# Learned estimates of DFT results for real and hypothetical materials

We ran ML-r2SCAN+rVV10 with HSE06 band edges on Cu₃Au(111)/AlF₃(101̄0) (rhombohedral trifluoride type) and found that its n-type Schottky barrier is 2.61 eV.

We ran ML-r2SCANh on monoclinic CaInGaSnN₄ in Pc, #7 and found that its ε_inf is 5.69.

We ran ML-r2SCAN with HSE06's shift on a-Zr-Ti-O (cation ratio Zr:Ti = 92:8) (remark: a learned potential made the glass; this method failed a lab check) and found that its predicted Tauc-plot optical bandgap is 4.63 eV.

When amorphous Si42Al36Mo22 oxynitride with 50% N is calculated with ML-r2SCAN (remark: a learned potential made the glass), the static relative permittivity is 11.0.

When the interface of MgSe with Al₀.₆₂₅Ga₀.₃₇₅As₀.₈₁₂₅P₀.₁₈₇₅ grown on GaAs(001) is calculated with ML-HSE06+SOC (remark: this method failed a lab check), the conduction band step from MgSe to Al₀.₆₂₅Ga₀.₃₇₅As₀.₈₁₂₅P₀.₁₈₇₅ is -0.04 eV.

We ran ML-r2SCAN+rVV10 on amorphous titanium niobium silicon oxide (Nb/(Ti+Nb+Si) = 0.17, Si/(Ti+Nb+Si) = 0.07) (remark: a learned potential made the glass) and found that its density (d) is 3.94 g/cm3.

When sulfur vacancy diffusion in triclinic BaSrHfMgS₅ in P1, #1 (ion charge: -2, path: the easiest) is calculated with ML-HSE06 on a learned potential's paths, the migration barrier E_m is 0.93 eV.

We ran ML-r2SCAN+rVV10 on orthorhombic Si₂N₃H (silicon nitride imide) in Cmc2₁, #36 and found that its hole effective mass is 1.88 m_0.

We ran ML-PBEsol on monoclinic ZrNbGaGe₃ in C2, #5 and found that its electrical resistivity at 300 K is 24.8 micro-ohm cm.

We ran ML-r2SCAN+rVV10 on monoclinic Sr₂GaGeP in P2₁/m, #11 and found that its shear modulus is 23.6 GPa.

When monoclinic Tl₃Mg₂US₆ in C2/m, #12 is calculated with ML-HSE06, the predicted band gap is 2.11 eV.

We ran ML-r2SCAN+rVV10 on Sn(100)/NaCl(110) (rock salt type) (remark: this method failed a lab check) and found that its work of interfacial separation per unit area is 0.30 J m⁻².

When AgF4 in Fdd2 is calculated with ML-r2SCAN, the electron effective mass is 3.3 m_0.

When a dilute Al solute in Au in Fm-3m is calculated with ML-r2SCAN, the solution energy relative to the elemental solute is -0.82 eV.

When monoclinic K₂ScAl₃BiTe₇ in P2₁/m, #11 is calculated with ML-r2SCAN, the hole effective mass is 1.56 m_0.

We ran ML-r2SCAN on the (102) facet of orthorhombic Mn₃IrMg in P2₁2₁2₁, #19 and found that its work function is 3.82 eV.

When the Au(111)/1L WSe₂ junction is calculated with ML-r2SCAN+rVV10 with HSE06 band edges (remark: this method failed a lab check), the n-type Schottky barrier is 0.93 eV.

We ran ML-r2SCAN on monoclinic Mg₃SeTe₂ in Cc, #9 (at 300 K) and found that its lattice thermal conductivity κ_pure of isotopically pure material is 9.1 W/(m·K).

When the interface of PbTiO₃ with PbSnO₃ grown on GdScO₃(001) is calculated with an ML model of a dielectric-dependent hybrid+SOC (remark: this method failed a lab check), the conduction band step from PbTiO₃ to PbSnO₃ is 0.22 eV.

When the (001) surface of SnPtS2O2 in Pbca is calculated with ML-r2SCAN+rVV10, the VBM depth below vacuum is 6.30 eV.

We ran ML-r2SCAN+rVV10 on amorphous Ge37Ga13Se50 (remark: a learned potential made the glass) and found that its energy of formation from the elements is -0.24 eV/atom.

We ran ML-r2SCAN on amorphous yttrium silicon lanthanum oxide (Si/(Y+Si+La) = 0.44, La/(Y+Si+La) = 0.05) (remark: a learned potential made the glass) and found that its predicted electronic band gap taking tail states into account is 4.56 eV.

We ran ML-r2SCAN+rVV10 on tetragonal LiHgInF₆ in P4₂nm, #102 and found that its B_0 is 70 GPa.

We ran ML-HSE06 on monoclinic NbV₃O₈ in Cm, #8 and found that its ε_inf is 5.04.